Machine-learning estimates, not calculations

Within ML-HSE06, As on Si's site next to Be on C's site in 4H-SiC is found to have a pair binding energy for a Fermi level at mid-gap of 1.91 eV.